* GaAsP (12.5% P)/In0.375Ga0.625As0.1875P0.8125 interface, (001) orientation, at the in-plane lattice constant of GaAs: ML-HSE06 + SOC (remark: this method failed a lab check) ΔEv (first layer relative to the second layer) 0.30 eV
* MgS0.875Se0.125/Al0.3125Ga0.6875As on GaAs(110): ML-HSE06 + SOC (remark: this method failed a lab check) ΔEc (second layer relative to the first layer) -0.17 eV
* NbS3 in bilayer form: ML-r2SCAN+rVV10 (remark: this method failed a lab check) interlayer separation energy 0.337 J/m²
* orthorhombic CrSbS3 (chromium antimony trisulfide) in Pnma, point defect S_i, in the growth environment that most promotes this defect: ML-r2SCAN+rVV10 with HSE06 band edges (remark: further charges may be stable) formation energy with the Fermi level at midgap 2.04 eV